Estimated by a model fitted to DFT

surrogate DFT-HSE06 run on zinc-blende Si0.5Ge0.5 (F-43m, No. 216), B-Mn pair (BSi–MnGe), alloy with ordered site occupancy finished: E_bind (energy cost of separating the pair) for (B_Si-Mn_Ge) (q = -1) from B_Si (q = -1) + Mn_Ge (q = 0) = 0.21 eV
surrogate DFT-HSE06 run on wurtzite ZnO (P63mc), Na on Zn's site next to interstitial Na finished: E_bind (energy cost of separating the pair) for (Na_Zn-Na_i) (q = 0) from Na_Zn (q = -1) + Na_i (q = +1) = 0.74 eV
ML-predicted DFT-HSE06 run on 3C-SiC, Al-Cl pair (AlC–ClC) (remark: shallow levels aren't counted) finished: E(+1/0) - E_VBM = 2.06 eV
surrogate DFT-HSE06 run on cubic diamond (C), Zn-C pair (Zn_C–C_i) finished: E_bind (energy cost of separating the pair) for (Zn_C-C_i) (q = -2) from Zn_C (q = -2) + C_i (q = 0) = 1.86 eV
ML-estimated DFT-r2SCAN run on zinc-blende InP, interstitial Re diffusion, q=0 finished: migration barrier = 0.96 eV
surrogate DFT-HSE06 run on alpha-Al2O3 (R-3c), Sn on Al's site next to interstitial Co (remark: shallow levels aren't counted) finished: E(+2/0) - E_VBM = 5.06 eV
surrogate DFT-HSE06 run on monoclinic ZrO2, Ba-Ca pair (BaZr–CaZr) finished: E_bind (energy cost of separating the pair) for (Ba_Zr-Ca_Zr) (q = 0) from Ba_Zr (q = 0) + Ca_Zr (q = 0) = 1.46 eV
ML-predicted DFT-HSE06 run on hexagonal GeO2, In-Sb pair (InGe–SbGe) finished: E_bind (energy cost of separating the pair) for neutral pair from neutral constituents = 4.25 eV
ML-DFT-HSE06 run on wurtzite GaN (P63mc), Ba on Ga's site next to Y on Ga's site (remark: shallow levels aren't counted) finished: E_CBM - E(0/-1) = 2.14 eV
ML-predicted DFT-HSE06 run on bixbyite In2O3 (Ia-3, No. 206), Al-As pair (AlIn–AsO) finished: E_bind (energy cost of separating the pair) for Fermi level at the host's own trapped hole's level = 0.92 eV
ML-DFT-HSE06 run on o-HfO2 (Pca21, No. 29), S-Y pair (SO–YHf) finished: E_bind (energy cost of separating the pair) for (S_O-Y_Hf) (q = +5) from S_O (q = +6) + Y_Hf (q = -1) = 1.32 eV
ML-predicted DFT-HSE06 run on zinc-blende GaAs (F-43m, No. 216), Si-Fe pair (Si_As–Fe_i) (remark: shallow levels aren't counted) finished: E(0/-1) - E_VBM = 1.14 eV